Estimates from a network trained on simulations for possibly hypothetical materials (not simulated directly)

Within ML-HSE06, CaCu4O3 (Pc) is found to have an estimated energy band gap of 1.9 eV. EuNaP2S6 (Cc, no. 9) was studied in ML-HSE06 with spin-orbit coupling, where its estimated energy band gap equals 1.5 eV. Within ML-HSE06, K3La2TmSe6 (F-43m) (remark: 4f levels left out) is found to have an estimated energy band gap of 3.1 eV. Ba2MnGeO6 (I4/mmm) was studied in ML-HSE06, where its estimated energy band gap equals 1.5 eV.